Neural-network predictions for materials that may not exist (not calculations).

1. Ag2Hg7P8Br6 in C2/m: ML-r2SCAN bulk modulus K 47.8 GPa
2. Ca9As2S6 in Pnma, (101) slab: ML-r2SCAN+rVV10 ionisation energy 3.40 eV